1. kesterite Ag2ZnSiSe4, V_Ag: ML-r²SCAN with HSE06 band edges (remark: further charges may be stable) (0/−) CTL above the VBM 0.07 eV
2. Y6TeO12 in R-3, N_Te: ML-HSE06 (remark: further charges may be stable) (0/−) CTL above the VBM 1.69 eV